Estimates for ideal, clean interfaces

Q: What does ML-predicted r²SCAN+rVV10 give for tetragonal Mo5Si3(110) on cubic HfO2(110) (remark: this method failed a lab check: work of separation)?
A: The work of separation W_sep is 1.84 J/m2.